Estimates from a network trained on simulations for materials that may not exist

crystal	space group	case	functional	ionization energy [eV]
orthorhombic SrInO(GaO3)	Pnma, No. 62	(210) facet	ML-r2SCAN+rVV10	5.77
orthorhombic LiNbSiO5(100) slab	Pbam, No. 55	-	ML-r2SCAN+rVV10	7.15
tetragonal Sr10Co5W3Mo2O30(100) slab	I4/m, No. 87	-	ML-r2SCAN	4.50
monoclinic PdCoF5(100) slab	C2/c, No. 15	-	ML-r2SCAN	7.47
monoclinic Ca2GaIrO6(10-1) slab	P2_1/c, No. 14	-	ML-r2SCAN	5.21
monoclinic ScSO2(110) slab	C2/c, No. 15	-	ML-r2SCAN+U+rVV10	5.92
orthorhombic Na2AgAs(101) slab	Cmcm, No. 63	-	ML-r2SCAN	3.49
Te2S	Pm	(10-2) surface	ML-r2SCAN	5.23
NiAlPOF6	Pnma	(100) surface	ML-r2SCAN	7.25
trigonal Ga2GeSe4(10-10) slab	P-3m1, No. 164	-	ML-r2SCAN+D4	5.18
monoclinic KRb2LuTe3(11-1) slab	C2/m, No. 12	-	ML-r2SCAN	4.11
rhombohedral LiF3(01-12) slab	R-3m, No. 166	-	ML-r2SCAN	9.30
InSnSiAs	R3m	(11-23) surface	ML-r2SCAN+rVV10	4.84
cubic Cd8Te7Se(331) slab	F-43m, No. 216	-	ML-r2SCAN+rVV10	5.52
K2HgTe	P4/mmm	(111) surface	ML-r2SCAN+rVV10	3.71
monoclinic NbBiO4(100) slab	P2_1/c, No. 14	-	ML-r2SCAN+rVV10	6.03